| compound | space group | system | functional | remark | (+1/0) CTL above the VBM [eV] |
|---|---|---|---|---|---|
| Sr4P2O | I4/mmm | C on P's site | ML-r2SCAN+rVV10 with HSE06 band edges | further charges may be stable | 0.61 |